Surrogate-model predictions

* Ni<sub>3</sub>Sn<sub>4</sub>(001) (C2/m)/YNiBi(100) (F-43m) stack: surrogate r2SCAN+rVV10 (remark: this method failed a lab check: work of separation) work per unit area to separate the interface into two free surfaces 2 J/m2
* Pm-3m HfIr3(100) on P42/n Zr3Si(100): surrogate r2SCAN+rVV10 work per unit area to separate the interface into two free surfaces 5.6 J/m2
* ScRh<sub>3</sub>(100) (Pm-3m)/LaMg<sub>2</sub>(100) (Fd-3m) stack: surrogate r2SCAN+rVV10 work per unit area to separate the interface into two free surfaces 3.9 J/m2
* Co(0001) (P6<sub>3</sub>/mmc)/K<sub>3</sub>As(0001) (P6<sub>3</sub>/mmc) stack: surrogate r2SCAN+rVV10 (remark: this method failed a lab check: work of separation) work per unit area to separate the interface into two free surfaces 0.7 J/m2
* NbC(100) (Fm-3m)/Dy(0001) (P6<sub>3</sub>/mmc) stack: surrogate r2SCAN+rVV10 work per unit area to separate the interface into two free surfaces 2.9 J/m2
* TaN(100) (Fm-3m)/Ru<sub>2</sub>Si(001) (Pnma) stack: surrogate r2SCAN+rVV10 work per unit area to separate the interface into two free surfaces 3.5 J/m2
* I4/mmm HfH2(112) on Pnna BiTaO4(110): surrogate r2SCAN+rVV10 (remark: this method failed a lab check: work of separation) work per unit area to separate the interface into two free surfaces 2.5 J/m2